Estimates only: a machine-learned model predicted what each named method would give, and no value below is a calculation or measurement. Some random noise has been added.

For reference, the ML-HSE06 hybrid DFT attachment energy (one extra neutral interstitial joining a neutral cluster, positive if bound) for a single sodium interstitial attached to a dopant-vacancy complex of composition Sn2V in diamond cubic elemental silicon (Fd-3m, No. 227) is 1.41 eV.
Density functional theory with ML-HSE06 hybrid DFT puts the binding energy (positive if they attract) (between neutral defects) for Zr(i)–Ag(i) in zinc-blende SiGe (F-43m, alloy with ordered site occupancy) at 0.5 eV.
In ML-HSE06 hybrid DFT, the Eb for neutral pair from neutral constituents (positive means attraction) associated with an Al atom occupying a Si lattice site adjacent to a Zr atom occupying a Si lattice site in zinc-blende SiGe (ordered alloy) is 0.3 eV.
The E_b (positive if bound) for neutral pair from neutral constituents that ML-HSE06 hybrid DFT assigns to a complex of vanadium in an interstitial position and the silicon vacancy in zinc-blende SiGe (ordered alloy) is 3.02 eV.
